Machine-learning estimates, not calculations

When Ru interstitial migration in 3C-SiC (neutral) is calculated with ML-predicted HSE, the migration barrier is 2.31 eV.